Estimates, from a fitted model

For each compound: ML-estimated forbidden gap [eV]; ML-estimated static dielectric constant ε_s; ML-estimated polycrystalline bulk modulus [GPa]
Sb₂Se₀.₂₄S₂.₇₆ is 1.56 78 28
YTa₀.₉₄Nb₀.₀₆O₄ is 4.85 16.9 170
Ba₅Nb₀.₀₈Ta₃.₉₂O₁₅ is 4.12 30.3 120
Eu₀.₇₅Yb₀.₂₅PO₄ is 3.44 10.3 130
LaEr₀.₈Nd₀.₂O₃ is 5.36 25.0 140
SbSBr₀.₇Cl₀.₃ is 2.12 52 23
K₀.₁₂Cs₁.₈₈MnS₂ is 2.93 8.5 22
LaSi₀.₉₅AgGe₀.₀₅S₄ is 3.26 13.1 52
C₂₄H₅₆BiCl₉S₄ is 3.29 4.66 9
K2Ba2CdSn4S12 is 2.51 11.9 26
TeBr4 is 2.41 8.7 10
Lu₀.₃Pr₀.₇VO₄ is 3.36 11.8 120
AgVAs₂O₇ is 2.09 12.2 63
BTeRu is 0.99 18.2 120
hexagonal F₂ [#194] is 6.33 2.94 3.9
Ta₄Sr₆Rb₂SeS₁₆ is 1.92 23.4 38
LuB(SbO4)2 is 3.54 10.9 140
La4Ge3Se6O6 is 2.46 15.1 63
Ag2Ba0.5Sr0.5SiS4 is 2.34 11.6 52
Al₀.₂₈In₀.₇₂P is 2.06 11.5 75
KZn2Se3 is 2.32 9.2 31
orthorhombic SrSm₁.₈Ce₀.₂S₄ [#62] is 2.45 17.3 66
orthorhombic AgGeO₆ [#64] is 2.24 5.7 24
Zn0.3Hg0.7Cr2S4 is 1.41 12.6 90